# Output of a DFT surrogate for known or invented materials (not calculations)

ML-PBEsol run on cubic hafnium chromium germanide (Hf₆Cr₇Ge₉) in Fm3̄m, No. 225, (331) surface finished: E_vac − E_F = 4.24 eV
ML-r2SCAN run on MnCo2CuN in P4/mmm, (112) surface finished: E_vac − E_F = 4.68 eV
ML-r2SCAN run on Mo3PdPtN in P213, (100) surface finished: E_vac − E_F = 4.36 eV
ML-r2SCAN run on trigonal Mg₄Ga₁₃Ge₃Ir₂(112̄0) surface in P3m1, No. 156 finished: E_vac − E_F = 4.21 eV
ML-r2SCAN run on tetragonal intermetallic Zr₂Rh(110) surface in I4/mmm, No. 139 finished: E_vac − E_F = 3.79 eV
ML-r2SCAN run on rhombohedral titanium tungsten carbide (Ti₃WC₄) in R3̄m, No. 166, (101̄7) surface finished: E_vac − E_F = 3.84 eV
ML-r2SCAN run on tetragonal intermetallic ScZr₂Zn(110) surface in I4/mmm, No. 139 finished: E_vac − E_F = 3.62 eV
ML-r2SCAN run on hexagonal niobium nickel germanide (Nb₅NiGe₃) in P6₃/mcm, No. 193, (112̄0) surface finished: E_vac − E_F = 4.31 eV
ML-r2SCAN run on tetragonal zirconium molybdenum germanide (ZrMoGe) in P4/nmm, No. 129, (110) surface finished: E_vac − E_F = 3.96 eV
ML-r2SCAN run on hexagonal lanthanum cobalt boride (LaCo₄B) in P6/mmm, No. 191, (112̄1) surface finished: E_vac − E_F = 3.50 eV
ML-r2SCAN run on tetragonal intermetallic FeNi₆Ga(103) surface in P4/mmm, No. 123 finished: E_vac − E_F = 4.76 eV
ML-r²SCAN+rVV10 run on La2RuCuC in P4/mmm, (001) surface finished: E_vac − E_F = 3.19 eV
ML-r2SCAN run on Sc3NiCu2 in Cmmm, (112) surface finished: E_vac − E_F = 3.46 eV
ML-r2SCAN run on tetragonal intermetallic Ti₃Ta₅Co₂(110) surface in P4/mmm, No. 123 finished: E_vac − E_F = 4.41 eV
ML-r2SCAN run on Mg4In5Ga in P4/m, (201) surface finished: E_vac − E_F = 3.85 eV
ML-r²SCAN+rVV10 run on rhombohedral magnesium telluride (Mg₃Te₄) in R3̄m, No. 166, (011̄8) surface finished: E_vac − E_F = 5.02 eV